Estimates, from a fitted model

For each compound: ML-estimated volume per atom V₀ [Å³]; ML-estimated characteristic Debye temperature [kelvins]; ML-estimated bulk modulus [GPa]; ML-estimated Young's modulus [gigapascals]
Ru₃Tl₂Ti₃ | 16.23, 286, 160, 165
Na₅GdTe₄O₁₆ | 13.10, 408, 80, 105
MgNd₂BaSe₅ | 27.0, 234, 53, 72
SnMgLaF | 23.4, 285, 56, 73
LiSi₆Zr₆ | 17.54, 499, 130, 214
Ca₃GeS₄Cl₂ | 24.3, 297, 40, 50
Pt₂AlCa₃F₁₇ | 13.75, 277, 32, 44.5
NaH₄C₂BrN₂O₂ | 12.24, 261, 14, 21.3
Cu₂Tl₂Cl₂Se₅ (P-1, triclinic) | 25.7, 156, 25, 30.4
InRbBAs₂HO₉ | 13.27, 361, 51, 77
Be₂Li₂Te₃O₁₂ | 10.81, 495, 100, 150
RuNi₄Ce₂ (P4/nmm, tetragonal) | 15.90, 225, 120, 98
ScLiBr₄ (P2₁/c, monoclinic) | 27.9, 171, 16, 24.3
Ir₀.₉Ru₀.₁Cl₄H₄O₂ | 15.67, 193, 14, 18.9
BaPt₁.₉Ni₀.₁ | 21.0, 182, 110, 104
Ca3MgGeN4 | 14.35, 520, 100, 143
LiN₅O₂F | 12.06, 285, 16, 22.8
TiAl₂Sr₂H₂O₈ | 11.61, 488, 90, 131
Rb3HgI5 | 45.2, 89.4, 10, 12.2
BiO₃ | 13.25, 313, 90, 130
Eu4CdSe6O | 24.5, 207, 65, 67
Ti₃AsH₂₂N₉O₆ (Cc, monoclinic) | 8.70, 412, 26, 39.9
ZrH₈C₃SeCl₆ | 16.67, 185, 9, 12.2
SnZnSr | 27.8, 262, 42, 72
CuNaHfF₇ | 13.08, 319, 44, 66
NaVH₂C₃O₇ | 11.48, 388, 38, 47.9
LiNiS₂Se₈ (P2₁/c, monoclinic) | 23.4, 198, 25, 35.1
SbTe₂Br₆ | 34.8, 125, 14, 18.0
MoBeBa₂O₆ | 12.87, 442, 130, 181
SrSb4O8 | 16.80, 266, 40, 60
NbSn₃Ni₅ | 14.93, 282, 150, 158
KZnFe3O6 | 12.97, 431, 100, 113